Surrogate-model predictions

- monoclinic HfO2, Al in place of one Hf atom paired with B replacing a Hf atom: estimated HSE06 (remark: shallow levels aren't counted) thermodynamic charge transition level (0/-2) from the valence band 1.51 eV